Tc3Dy2Ge3Te2O13 (space group P-1), Zr_Dy / ML-r2SCAN with HSE06 band edges (remark: further charges may be stable; 4f levels left out) / trap level Et − Ev (−1/0) 1.94 eV
tantalum vanadium nitride (Ta2VN5) (space group Pbca) / ML-r2SCAN / effective mass of holes 1.19 m_0
AlRbPo2 (space group C2/c) / ML-HSE06 / predicted energy gap 2.14 eV
intermetallic GdHo3Mg4Co16 (space group P6/mmm), (10-11) face / ML-r2SCAN / γ_surf 1.77 J m⁻²
Zr3SiN (space group Cmcm) / ML-r2SCAN / predicted energy gap 0.00 eV
ScPtSi (space group Pnma), (101) surface / ML-RPBE / RPBE-calculated fluorine adsorption energy ΔE_F* -1.93 eV
amorphous Al2O3-B2O3-La2O3-ZnO (molar ratio 56.1:22.4:8.4:13.1) / ML-r2SCAN (remark: a learned potential made the glass) / εs 9.2
amorphous Al72Sc28 oxynitride with 19% N / ML-r2SCAN+rVV10 (remark: a learned potential made the glass) / density (d) 3.30 g/cm³
B2PdS4 (space group Cmce) / ML-r2SCAN / effective mass of holes 1.06 m_0
barium palladium copper antimonide (Ba2Pd4CuSb3) (space group R3) / ML-r2SCAN / predicted energy gap 0.00 eV
R32 Ni3S2(10-11) on R-3c IrF3(01-12) / ML-r2SCAN+rVV10 with HSE06 band edges (remark: this method failed a lab check) / ΦBn 2.23 eV
Rb2PdCl2F4 (space group I4/mmm) / ML-r2SCAN / effective mass of holes 3.10 m_0
interface of β-Ga1.25Al0.75O3 with β-Al0.25In0.25Ga1.5O3, coherently strained to (−201)-oriented β-Al0.75Ga1.25O3 / an ML model of a dielectric-dependent hybrid + SOC (remark: this method failed a lab check) / band offset VBM(β-Al0.75Ga1.25O3) − VBM(β-Al0.25In0.25Ga1.5O3) -0.30 eV
Ag2Cr2O7 (space group C2/m) / ML-r2SCAN / me* 2.13 m_0
indium in palladium at 600 K / ML-r2SCAN / Gibbs free energy of grain boundary segregation -0.10 eV
Zr2Rh/GaN(0001) metal-semiconductor junction / ML-r2SCAN with HSE06 band edges (remark: this method failed a lab check) / ΦBn 0.79 eV